Estimates, from a fitted model

# ML-estimated thermal conductivity [W/(m K)]; ML-estimated bulk modulus [GPa]
Ag3SeS4, 0.422 35.0
Ca2.958Mn0.003Al1.94Fe0.099Si2.8Ge0.2O12, 6.5 168
YOBr, 3.88 42.9
SnC, 161 139
Cu3TaO3.85Se0.15, 1.45 98
Dy2Se3, 1.48 71
CdGeAs1.97Sb0.03, 4.18 68
Pr8Al6Co2Ag3, 5.2 60
R-3c K4SnCl6, 0.69 14.8
SrMg2As2O8, 2.08 71
Ca3Si3SnO10, 1.77 87
Zn0.84Mg0.16Se, 4.42 62
LaZn2Bi2, 2.00 52
NaPrP2H2CuO7, 1.61 58
Zn2Re3O8, 4.54 176
Br3Cl3EuLi3, 1.17 24.1
Ho1.97Ni0.03O3, 7.5 153
Fe3In3Sb4, 3.00 64
P42/mnm RbAg5Te3, 0.190 35.2
Cd0.69Hg0.31Te, 1.14 40.1
Na2Sm2TiSiC2O12, 1.53 91
DyAgAs2, 16.8 85
Ca4ErBi3O10, 1.32 67
RbTm2InS5, 1.41 50